Estimated by a model fitted to DFT

## quartz-type GeO2, Fe atom occupying a Ge site paired with a Te_O substitution
ML-predicted HSE06 results
remark: shallow levels aren't counted
+2/+1 charge-state transition energy above the VBM: 1.65 eV

## diamond cubic Si [Fd-3m], first-neighbour pair formed by Ag occupying one Si site and an extra N atom between lattice sites
estimated HSE06 results
binding energy (positive if they attract) (Ag_Si(0) + N_i(0) → Ag_Si–N_i(0)): 1.45 eV

## SnO2, diffusing W interstitials carrying total charge +4, rutile
ML-HSE06 results
migration energy: 1.81 eV

## monoclinic HfO2, Br_O–V_O complex in charge state +1
ML-estimated r2SCAN results
migration barrier: 3.01 eV

## ZrO2 [P42/nmc], vacancy-mediated S diffusion, tetragonal, on O's site, paired with a vacancy of O, charge 0
ML-HSE06 results
migration barrier: 2.88 eV

## θ-Al2O3, P at an O site paired with a vacant O site
surrogate HSE06 results
remark: shallow levels aren't counted
transition level above valence band (+2/+1): 1.73 eV

## A-type La2O3, Na_La-Ti_La complex
estimated HSE06 results
binding energy (positive if they attract) (Na_La(-2) + Ti_La(-1) → Na_La–Ti_La(-3)): 0.01 eV

## Hf0.5Zr0.5O2 in hafnia's polar orthorhombic form, with Hf and Zr in alternate (001) planes, vacancy left by a missing O atom and In at a site normally held by Hf on neighbouring sites
ML-HSE06 results
neutral binding energy: 3.95 eV

## 2H-AlN, complex of a V_N vacancy and a Na_i interstitial
ML-predicted HSE06 results
charge-conserving binding energy for v_N(+3) + Na_i(+1) → v_N–Na_i(+4): -1.25 eV

## 4H-SiC [P63mc], Si occupying one C site adjacent to a vacancy on the C sublattice
ML-predicted HSE06 results
remark: shallow levels aren't counted
energy of the 0/-1 transition below the conduction band bottom: 0.59 eV

## InGaZnO4 [P2/m], Mn replacing a Ga atom next to a W atom occupying an In site, an ordered alloy
ML-HSE06 results
remark: shallow levels aren't counted
ε(+2/+1) measured down from the conduction band edge: 0.36 eV

## C [Fd-3m], Mg(C) diffusing via V(C) in charge state 0, diamond-cubic
surrogate HSE06 results
migration barrier: 7.87 eV

## hafnon, HfSiO4, C occupying one O site in the first coordination shell of a single Na atom replacing Hf
ML-estimated HSE06 results
binding energy (positive if they attract) (C_O(+6) + Na_Hf(-3) → C_O–Na_Hf(+3)): 5.11 eV

## beta-Si3N4 [P63/m], vacancy on the N sublattice and substitutional Se on the N site on neighbouring sites
ML-estimated HSE06 results
reaction energy gain for Se_N(+1) + v_N(0) → Se_N–v_N(+1): 0.73 eV

## rhombohedral LaAlO3, interstitial Au with charge -1
surrogate r2SCAN results
kinetic barrier to long-range diffusion: 1.11 eV

## sinoite (Si2N2O), Se occupying one N site adjacent to the Cd-on-Si substitution
surrogate HSE06 results
charge-conserving binding energy for Cd_Si(-1) + Se_N(+1) → Cd_Si–Se_N(0): 1.59 eV